Surrogate-model predictions

Calculations on the complex formed by tellurium replacing antimony and zirconium replacing gallium in zinc-blende gallium(III) antimonide with surrogate HSE yield an Eb (energy cost of separating the pair) for p-type limit, EF = Ev of -0.18 eV.
Calculations on the complex formed by arsenic replacing oxygen and niobium replacing hafnium in m-hafnium(IV) oxide with ML-predicted HSE yield an Eb (energy cost of separating the pair) for (As_O–Nb_Hf)^{2+} from As_O^{+} + Nb_Hf^{+} of 0.32 eV.
Calculations on the complex formed by phosphorus replacing oxygen and yttrium replacing zirconium in ordered Hf0.5Zr0.5O2 [Pc, No. 7] (an ordered alloy) with ML-estimated HSE (remark: shallow levels aren't counted) yield a (0/2+) transition level above the valence band of 2.65 eV.
Calculations on Be on Zr's site next to Li on Zr's site in ZrSiO4 [I41/amd] with surrogate HSE (remark: shallow levels aren't counted) yield a (4-/3-) transition level above the valence band of 2.49 eV.